Estimates from a network trained on simulations for real and hypothetical materials.

When interstitial H (H_{i}) in AISe [#122] is calculated with ML-HSE (remark: further charges may be stable), the transition level above valence band (+1/0) is 0.94 eV.
When HfTi2O6 [#29] is calculated with ML-r²SCAN, the formation energy is -3.48 eV per atom.
We ran ML-r²SCAN on a-Si0.63K0.2Na0.17O1.45 (remark: a learned potential made the glass) and found that its static dielectric constant is 5.62.
We ran ML-r²SCAN on the (11-23) surface plane of Fe3Pd2 [#167] and found that its adsorption energy of OH by r2SCAN is -0.93 eV.